amorphous Ge27Si28Ga10Te35 by ML-r²SCAN+rVV10 (remark: a learned potential made the glass) => E 47.9 GPa
amorphous Hf92Mg8 oxynitride with 49% N by ML-r²SCAN+rVV10 (remark: a learned potential made the glass) => E 164 GPa
non-crystalline Al-Si-La-Hf-O-N (cation ratio Al:Si:La:Hf = 61:19:10:10, N/(N+O) = 0.16) by ML-r²SCAN+rVV10 (remark: a learned potential made the glass) => E 135 GPa
amorphous Ge29Al15As5Te51 by ML-r²SCAN+rVV10 (remark: a learned potential made the glass) => E 30.1 GPa
a-Ni–Zr (53 at.% Ni and 47 at.% Zr) by ML-DFT (r2SCAN) (remark: a learned potential made the glass; the modulus is about 15% above a fully relaxed glass's) => E 89 GPa
non-crystalline MgInGaNbOx (Mg:In:Ga:Nb = 42:27:25:6) by ML-r²SCAN+rVV10 (remark: a learned potential made the glass) => E 116 GPa
amorphous Ni73Nb27 oxynitride with 46% N by ML-r²SCAN+rVV10 (remark: a learned potential made the glass) => E 115 GPa
non-crystalline Zn–Ge–As (59 at.% Zn, 24 at.% Ge and 17 at.% As) by ML-r²SCAN+rVV10 (remark: a learned potential made the glass) => E 61 GPa
non-crystalline LaHfTeZrOx (La:Hf:Te:Zr = 65:22:7:6) by ML-r²SCAN+rVV10 (remark: a learned potential made the glass) => E 88 GPa
amorphous Zr49Ti41Y10 oxide by ML-r²SCAN+rVV10 (remark: a learned potential made the glass) => E 131 GPa
non-crystalline aluminum lanthanum lutetium oxide (Al₀.₆₉La₀.₁₇Lu₀.₁₄O₁.₅) by ML-r²SCAN+rVV10 (remark: a learned potential made the glass) => E 117 GPa
non-crystalline PbGaBaNbOx (Pb:Ga:Ba:Nb = 62:21:9:8) by ML-r²SCAN+rVV10 (remark: a learned potential made the glass) => E 35.6 GPa
non-crystalline HfMgOx (Hf:Mg = 73:27) by ML-r²SCAN+rVV10 (remark: a learned potential made the glass) => E 147 GPa
non-crystalline As–S (15 at.% As and 85 at.% S) by ML-r²SCAN+rVV10 (remark: a learned potential made the glass) => E 10.6 GPa
non-crystalline AlTaBOx (Al:Ta:B = 47:47:6) by ML-r²SCAN+rVV10 (remark: a learned potential made the glass) => E 106 GPa
non-crystalline LaS (atomic ratio La:S = 40:60) by ML-r²SCAN+rVV10 (remark: a learned potential made the glass) => E 51.8 GPa
non-crystalline Ta-Bi-B-O-N (cation ratio Ta:Bi:B = 53:43:4, N/(N+O) = 0.2) by ML-r²SCAN+rVV10 (remark: a learned potential made the glass) => E 80 GPa
non-crystalline Si-Ba-O-N (cation ratio Si:Ba = 60:40, N/(N+O) = 0.22) by ML-r²SCAN+rVV10 (remark: a learned potential made the glass) => E 65 GPa
amorphous La50Si41Ti9 oxide by ML-r²SCAN+rVV10 (remark: a learned potential made the glass) => E 78 GPa
a-Nb–Hf–P (65 at.% Nb, 10 at.% Hf and 25 at.% P) by ML-DFT (r2SCAN) (remark: a learned potential made the glass; the modulus is about 15% above a fully relaxed glass's) => E 164 GPa
non-crystalline SiHfAlOx (Si:Hf:Al = 57:34:9) by ML-r²SCAN+rVV10 (remark: a learned potential made the glass) => E 83 GPa
amorphous Y90Sb10 oxide by ML-r²SCAN+rVV10 (remark: a learned potential made the glass) => E 112 GPa
non-crystalline YTiSiOx (Y:Ti:Si = 52:33:15) by ML-r²SCAN+rVV10 (remark: a learned potential made the glass) => E 111 GPa
non-crystalline silicon boron titanium oxide (B/(Si+B+Ti) = 0.1, Ti/(Si+B+Ti) = 0.05) by ML-r²SCAN+rVV10 (remark: a learned potential made the glass) => E 59 GPa